Surrogate-model predictions

rhombohedral Bi (01-12)/orthorhombic Ag3Sn (001) interface | ML-estimated r2SCAN+rVV10 | work per unit area to separate the interface into two free surfaces 0.95 J/m²
Pm-3m YbPd(111) on Fm-3m Co2FeAl(110) | ML-estimated r2SCAN+rVV10 | work per unit area to separate the interface into two free surfaces 2.82 J/m²
fcc Pd (110)/perovskite LaRhO3 (100) interface | ML-estimated r2SCAN+rVV10 (remark: this method failed a lab check: work of separation) | work per unit area to separate the interface into two free surfaces 2.29 J/m²
Au(001) on GaN(10−10) (wurtzite structure) | ML-estimated r2SCAN+rVV10 (remark: this method failed its lab check) | reversible work per unit area to separate the interface into two free surfaces 1.61 J/m²
B27-TiB (101)/413 MAX phase AlTi4N3 (0001) interface | ML-estimated r2SCAN+rVV10 | work per unit area to separate the interface into two free surfaces 4.66 J/m²
body-centered tetragonal In (101)/tetragonal ThOS (001) interface | ML-estimated r2SCAN+rVV10 (remark: this method failed a lab check: work of separation) | work per unit area to separate the interface into two free surfaces 0.53 J/m²
cubic GaSb (110)/tetragonal CuInS2 (101) interface | ML-estimated r2SCAN+rVV10 | work per unit area to separate the interface into two free surfaces 0.74 J/m²
cubic Lu2Ti2O7 (100)/tetragonal BaSe3 (001) interface | ML-estimated r2SCAN+rVV10 | work per unit area to separate the interface into two free surfaces 0.8 J/m²
cubic Laves phase YNi2 (110)/orthorhombic FeAl6 (100) interface | ML-estimated r2SCAN+rVV10 | work per unit area to separate the interface into two free surfaces 3.75 J/m²
Fm-3m VN(100) on Im-3m V(111) | ML-estimated r2SCAN+rVV10 | work per unit area to separate the interface into two free surfaces 3.89 J/m²
orthorhombic Na2S5 (110)/orthorhombic SrHfO3 (001) interface | ML-estimated r2SCAN+rVV10 | work per unit area to separate the interface into two free surfaces 0.71 J/m²
cubic NbC (100)/cubic RhSi (100) interface | ML-estimated r2SCAN+rVV10 | work per unit area to separate the interface into two free surfaces 2.87 J/m²
cubic Cs2PtCl6 (111)/trigonal CaMg2Bi2 (0001) interface | ML-estimated r2SCAN+rVV10 | work per unit area to separate the interface into two free surfaces 0.56 J/m²
hexagonal Cd (0001)/rhombohedral InF3 (01-12) interface | ML-estimated r2SCAN+rVV10 (remark: this method failed a lab check: work of separation) | work per unit area to separate the interface into two free surfaces 0.57 J/m²
orthorhombic BaAg2 (112)/CsCl-type NdZn (110) interface | ML-estimated r2SCAN+rVV10 | work per unit area to separate the interface into two free surfaces 1.54 J/m²
cubic GeTe (100)/rhombohedral RbDyS2 (0001) interface | ML-estimated r2SCAN+rVV10 | work per unit area to separate the interface into two free surfaces 0.24 J/m²